Machine-learning estimates, not calculations

## β-Si3N4 (P63/m), Na–Be defect pair (Na_Si–Be_Si)
ML-hybrid DFT (HSE06) results
remark: shallow levels aren't counted
(+/0) level relative to the valence band maximum: 0.49 eV

## zincite (ZnO), Ti–As defect pair (Ti_Zn–As_O)
ML-estimated hybrid DFT (HSE06) results
remark: shallow levels aren't counted
(2+/+) level relative to the valence band maximum: 0.44 eV